Estimates for ideal, clean interfaces

ML-predicted r2SCAN+rVV10 run on SrTl(111) (Pm-3m) grown on Ba3SiO5(110) (I4/mcm) (remark: this method failed a lab check: work of separation) finished: W_sep = 1.2 J/m²
ML-predicted r2SCAN+rVV10 run on Ni2Ge(100) (Pnma) grown on YIr2(100) (Fd-3m) finished: W_sep = 3.43 J/m²
ML-predicted r2SCAN+rVV10 run on interface between Na(110) and LiTaO3(10−10) (remark: this method failed a lab check: a work of adhesion's change between two substrates) finished: W_sep = 0.77 J/m²
ML-predicted r2SCAN+rVV10 run on P213 RhSi(100) on P63/mmc Tb(0001) finished: W_sep = 3.68 J/m²
ML-predicted r2SCAN+rVV10 run on P63/m LaBr3(11-20) on I-42d CuBS2(110) finished: W_sep = 0.22 J/m²
ML-predicted r2SCAN+rVV10 run on CuAlS2(110) (I-42d) grown on BiO2(100) (C2/c) finished: W_sep = 0.91 J/m²
ML-predicted r2SCAN+rVV10 run on BaMoO3(100) (Pm-3m) grown on TaB2(10-12) (P6/mmm) finished: W_sep = 2.83 J/m²
ML-predicted r2SCAN+rVV10 run on Ce(001) on MoO2(−101) (tugarinovite structure) (remark: this method has passed no lab check, and failed one on pairs that react) finished: W_sep = 3.57 J/m²
ML-predicted r2SCAN+rVV10 run on Pm-3m FeNi3(100) on P63/mmc Cr2AlC(0001) finished: W_sep = 6.12 J/m²
ML-predicted r2SCAN+rVV10 run on HoRh(100) (Pm-3m) grown on YMg(110) (Pm-3m) finished: W_sep = 3.32 J/m²
ML-predicted r2SCAN+rVV10 run on interface between Sc(0001) and SrF2(110) (remark: this method failed a lab check: a work of adhesion's change between two substrates) finished: W_sep = 0.84 J/m²
ML-predicted r2SCAN+rVV10 run on BaSe(100) (Fm-3m) grown on La2Sn2O7(100) (Fd-3m) finished: W_sep = 1.17 J/m²
ML-predicted r2SCAN+rVV10 run on Pm-3m Ti3AlC(100) on Pm-3m MgPd(110) finished: W_sep = 2.56 J/m²
ML-predicted r2SCAN+rVV10 run on interface between Na(110) and BaF2(111) (remark: this method failed a lab check: a work of adhesion's change between two substrates) finished: W_sep = 0.28 J/m²
ML-predicted r2SCAN+rVV10 run on I4/mcm Ta2Ni(110) on P63/mmc WS2(0001) (remark: this method failed a lab check: work of separation) finished: W_sep = 1.62 J/m²
ML-predicted r2SCAN+rVV10 run on YPd3(100) (Pm-3m) grown on CdS(110) (F-43m) (remark: this method failed a lab check: work of separation) finished: W_sep = 1.84 J/m²
ML-predicted r2SCAN+rVV10 run on R3m ZrCl2(0001) on Cmcm SnSe(111) finished: W_sep = 0.21 J/m²
ML-predicted r2SCAN+rVV10 run on interface between Cu(001) and V-ended SrVO3(001) (remark: this method has passed no lab check, and failed one on pairs that react) finished: W_sep = 1.39 J/m²
ML-predicted r2SCAN+rVV10 run on TaNi2(001) (I4/mmm) grown on Sr2Nb5O9(001) (P4/mmm) finished: W_sep = 1.78 J/m²
ML-predicted r2SCAN+rVV10 run on SnO2(101) (P42/mnm) grown on AlF3(0001) (R-3c) finished: W_sep = 1.53 J/m²
ML-predicted r2SCAN+rVV10 run on Tm(0001) (P63/mmc) grown on PtSn(10-10) (P63/mmc) finished: W_sep = 3.21 J/m²
ML-predicted r2SCAN+rVV10 run on Ga2Te5(100) (I4/m) grown on Th2N2Te(101) (I4/mmm) finished: W_sep = 0.58 J/m²
ML-predicted r2SCAN+rVV10 run on Pt5Se4(001) (P21/c) grown on Mo(110) (Im-3m) finished: W_sep = 2.95 J/m²
ML-predicted r2SCAN+rVV10 run on NiGe(001) (Pnma) grown on CuSe2(010) (Pnnm) finished: W_sep = 1.27 J/m²